A fitted model's guesses for known or invented materials (not first-principles results).

Formula	Space group	Method	Electron density of states mass [m_e]
C<sub>14</sub>Na<sub>8</sub>N<sub>2</sub>O<sub>8</sub>	P-1, No. 2	ML-r2SCAN+rVV10	6.3
C<sub>8</sub>H<sub>8</sub>Br<sub>2</sub>N<sub>2</sub>O<sub>3</sub>	Cc, No. 9	ML-r2SCAN+rVV10	8.5
Li<sub>2</sub>Ge<sub>2</sub>O<sub>5</sub> (lithium digermanate)	Pbcn, No. 60	ML-DFT-r2SCAN	0.49
Li<sub>2</sub>Y<sub>3</sub>Ti<sub>3</sub>Mo<sub>4</sub>O<sub>18</sub>	P-1, No. 2	ML-r2SCAN+U	7.8
UTe2Br2	P-1	ML-r2SCAN+rVV10	5.4
CdIn2S4	I-4	ML-r2SCAN+rVV10	0.209
K<sub>2</sub>CeHoS<sub>4</sub>	P2/m, No. 10	ML-r2SCAN+rVV10	0.99
KNdCl4	P4/nbm	ML-r2SCAN+rVV10	2.18
RbMn(BrH<sub>3</sub>)<sub>6</sub>(FO<sub>4</sub>)<sub>2</sub>F<sub>2</sub>	R-3, No. 148	ML-r2SCAN+rVV10	10.4
BaTiO(TeO<sub>3</sub>)<sub>2</sub>	Ama2, No. 40	ML-r2SCAN+rVV10	3.0
Pr<sub>4</sub>(SeO<sub>3</sub>)<sub>2</sub>(SeO<sub>4</sub>)F<sub>6</sub>	C2/c, No. 15	ML-DFT-r2SCAN	4.4
OP	Pbca, No. 61	ML-r2SCAN+rVV10	1.87
La2Th2BiIO11	Fd-3m	ML-DFT-r2SCAN	3.7
Cs<sub>2</sub>RbBr<sub>3</sub>	P-3m1, No. 164	ML-r2SCAN+rVV10	0.38
Gd<sub>2</sub>H<sub>2</sub>ICl<sub>3</sub>	P3m1, No. 156	ML-r2SCAN+rVV10	28
CaMgOS	Pca2<sub>1</sub>, No. 29	ML-DFT-r2SCAN	0.55
CsCdScF<sub>6</sub>	Imma, No. 74	ML-DFT-r2SCAN	0.67
ZnMoPo2	P42/n	ML-r2SCAN+rVV10	1.84
Ge<sub>10</sub>H<sub>10</sub>Cl<sub>2</sub>N<sub>2</sub>O<sub>8</sub>	P2<sub>1</sub>/c, No. 14	ML-r2SCAN+rVV10	3.4
Fr<sub>7</sub>CsHo<sub>4</sub>Ag<sub>4</sub>Cl<sub>3</sub>F<sub>21</sub>	P-1, No. 2	ML-DFT-r2SCAN	0.55
Mg<sub>4</sub>As<sub>2</sub>O<sub>9</sub>	Pbam, No. 55	ML-DFT-r2SCAN	0.44
KAlSi	P-6m2, No. 187	ML-DFT-r2SCAN	1.69
K<sub>4</sub>MgPu<sub>3</sub>O<sub>12</sub>	P4<sub>2</sub>/m, No. 84	ML-DFT-r2SCAN	4.5
AgNbF<sub>6</sub>	C2/m, No. 12	ML-DFT-r2SCAN	12.5